Estimated by a model fitted to DFT

- bixbyite In2O3, nearest-neighbour configuration of one P atom in place of a host O atom and a vacancy on the In sublattice: ML-estimated HSE06 (remark: shallow levels aren't counted) transition level for +1/0 relative to the VBM 2.46 eV
- α-quartz SiO2 [P3221], single Si vacancy adjacent to Sn at a site normally held by Si: ML-HSE06 (remark: shallow levels aren't counted) 0/-1 level, VBM-referenced 3.19 eV
- HfO2 [Pca21], chromium interstitial beside a strontium atom occupying a hafnium site: estimated HSE06 (remark: shallow levels aren't counted) -3/-4 ionization level above the VBM 5.68 eV
- diamond, F interstitial paired with Mn on the C sublattice at nearest-neighbour distance: ML-HSE06 (remark: shallow levels aren't counted) +1/0 ionization level above the VBM 1.52 eV
- β-Ga2O3, Zn on Ga's site next to interstitial O: ML-estimated HSE06 (remark: shallow levels aren't counted) (0/-1) level measured from the valence band maximum 2.09 eV
- θ-Al2O3, single Ga atom replacing Al adjacent to N at a site normally held by O: estimated HSE06 (remark: shallow levels aren't counted) 0/-1 ionization level above the VBM 2.53 eV
- zinc-blende SiGe, nearest-neighbor pair of substitutional O on the Ge sublattice and B in place of one Ge atom, an ordered alloy: estimated HSE06 (remark: shallow levels aren't counted) (+1/0) level measured from the valence band maximum 0.52 eV
- zinc-blende ZnS [F-43m], substitutional C on the S site immediately neighbouring Na on the Zn sublattice: ML-predicted HSE06 (remark: shallow levels aren't counted) transition level above valence band (+1/-1) 0.9 eV
- wurtzite GaN, lithium substituting for gallium next to a V_Ga vacancy: ML-estimated HSE06 (remark: shallow levels aren't counted) -1/-2 level relative to the VBM 1.89 eV
- 4H-SiC, interstitial C atom next to the Ti-on-Si substitution: ML-HSE06 (remark: shallow levels aren't counted) ε(+2/+1) referenced to the valence band edge 0.94 eV
- HfSiO4 [I41/amd], Y_Si-V_Hf pair: ML-HSE06 (remark: shallow levels aren't counted) transition level for 0/-1 relative to the VBM 1.68 eV
- zinc-blende InP, As substituting for In paired with Lu replacing an In atom: ML-HSE06 (remark: shallow levels aren't counted) thermodynamic charge transition level (+1/0) from the valence band 0.84 eV
- wurtzite AlN, C_i interstitial paired with an extra, interstitial Na atom: ML-HSE06 (remark: shallow levels aren't counted) ε(+3/+2) above the valence band maximum 1.04 eV
- rutile GeO2, Ag on Ge's site next to As on O's site: surrogate HSE06 (remark: shallow levels aren't counted) transition level above valence band (-3/-4) 3.72 eV
- rutile TiO2 [P42/mnm], Ga_Ti substitution next to interstitial C: ML-estimated HSE06 (remark: shallow levels aren't counted) (+4/+3) level measured from the valence band maximum 0.07 eV
- h-BN [P63/mmc], single Ge atom replacing B in the first coordination shell of the Mn_B substitutional defect: ML-HSE06 (remark: shallow levels aren't counted) location of ε(-1/-2) above the valence band edge 4.47 eV
- 2H-WS2 [P63/mmc], Fe on W's site next to Ga on S's site: estimated HSE06 (remark: shallow levels aren't counted) transition level above valence band (0/-1) 0.76 eV
- In0.5Ga0.5As, with In and Ga in alternate (001) planes (the real alloy is mostly random), extra, interstitial H atom beside Hf in place of one In atom: ML-estimated HSE06 (remark: shallow levels aren't counted) +2/0 ionization level above the VBM 0.48 eV
- beta-Si3N4, first-neighbour pair formed by Cr at an interstitial site and Mg substituting for Si: estimated HSE06 (remark: shallow levels aren't counted) (+1/0) level measured from the valence band maximum 1.05 eV
- crystalline InGaZnO4, with Ga and Zn ordered in rows, Ti atom occupying a Ga site next to a vacancy on the O site: ML-predicted HSE06 (remark: shallow levels aren't counted) +3/+1 thermodynamic level (from VBM) 2.3 eV
- monoclinic ZrO2, Y in place of one Zr atom beside a Te atom occupying an O site: estimated HSE06 (remark: shallow levels aren't counted) +3/+1 thermodynamic level (from VBM) 1.38 eV
- zircon, ZrSiO4, Ca_Si-Nb_Zr complex: ML-estimated HSE06 (remark: shallow levels aren't counted) ε(-2/-3) − E_V 6.33 eV
- tetragonal SrTiO3, Cl at an O site paired with substitutional Cu on the Ti sublattice: ML-predicted HSE06 (remark: shallow levels aren't counted) transition level for -1/-2 relative to the VBM 1.8 eV
- Hf0.5Zr0.5O2 in hafnia's polar orthorhombic form, with Hf and Zr in alternate (001) planes, Al on Hf's site next to Ta on Zr's site: surrogate HSE06 (remark: shallow levels aren't counted) -1/-2 ionization level above the VBM 5.24 eV